Machine-learning estimates, not calculations

Crystal, Case, Method, Remark, Result
theta-alumina, nitrogen–niobium defect pair (N(O)–Nb(Al)), estimated HSE06, shallow levels aren't counted, transition level ε(+3/+2) measured from the VBM 0.19 eV
m-hafnium oxide, indium–tellurium defect pair (In(Hf)–Te(O)), ML-predicted HSE06, shallow levels aren't counted, transition level ε(+7/+5) measured from the VBM 0.46 eV